Estimates, from a fitted model

Each compound, then its ML-estimated band-gap energy [eV]
GeS0.2Se1.8: 2.3
K1.5Cs1.5Ga3Ge7Se20: 2.3
GaSb0.52As0.48: 0.80
Li2CO2.76Se0.24: 5.4
ZnCu2SnTe2Se2: 0.9
Ce3Ru2S8Cl: 1.0
Na2ZnSiS4: 3.8
AsVGa2O7: 3.4
Sr2Y2Ag5HSe7: 1.7
Y2.92Gd0.08Si2FO8: 7.0
Eu1.83Ta14.94Nb0.06O32: 0.25
Ga6SnTe10: 1.1
TiClS: 1.4
Cs3Sb1.77Sc0.23Cl9 (No. 150): 2.9
Co(GeP)3: 0.9
Na2Eu4O2F9 (P21/m): 3.7